ML estimates for possibly hypothetical materials (not simulated directly):

Formula & Space group & Theory & Remark & Result \\
\hline
GaIr4(1 0 3) & I4/mmm, tetragonal & ML-RPBE & - & adsorption energy of CO by RPBE -1.86 eV \\
single-layer SnS in contact with TaN(100) & - & ML-r2SCAN+rVV10 & - & unrelaxed work of separation 2.64 J/m² \\
amorphous Si43Ge43B14 oxide & - & ML-r2SCAN+rVV10 & a learned potential made the glass & Young's modulus 49.1 GPa \\
TeTi2Se6 & P-31m, trigonal & ML-r2SCAN+rVV10 & - & bulk modulus 34.0 GPa \\
FeBeMg2Si2O8 & Imma, orthorhombic & ML-HSE06, on the structure from r2SCAN+U & - & electronic permittivity 3.01 \\
F-43m CdS(100) on P-3m1 Mg3Nb6O11(10-10) & - & ML-r2SCAN+rVV10 with HSE06 band edges & - & valence offset (film less substrate) -1.50 eV \\
In2SrAs2 & P2/m, monoclinic & ML-r2SCAN+rVV10 & - & predicted band gap 0.47 eV \\
Ag3NiIn12 & C2/m, monoclinic & ML-r2SCAN & - & resistivity at 300 K 17.8 μΩ cm \\